Estimated by a model fitted to DFT

Task: estimate the estimated r2SCAN+rVV10 result for a film of ThNi2(10-10) [P6/mmm] on V6Si5(011) [Ibam].
Answer: W_sep 4.39 J/m²

Task: estimate the estimated r2SCAN+rVV10 result for a film of Ti3InN(100) [Pm-3m] on NbN(10-10) [P-6m2].
Answer: W_sep 4.52 J/m²